# Machine-learning estimates for known or invented materials

tetragonal Rh₈Ge in I4/mmm, (301) surface plane; ML-r²SCAN; E_vac − E_F 5.06 eV